Approximate values from a learned model for real and hypothetical materials

Crystal; Theory; Remark; Result
xenon (100) (Fm-3m)/bismuth vanadate (010) (C2/c) heterojunction; ML-r2SCAN+rVV10 with HSE06 band edges; -; CBO (Xe − BiVO4) 3.5 eV
Ba2ZnO3 (001) (C2/c)/KTbS2 (10-14) (R-3m) heterojunction; ML-r2SCAN+rVV10 with HSE06 band edges; 4f levels left out; CBO (Ba2ZnO3 − KTbS2) 0.3 eV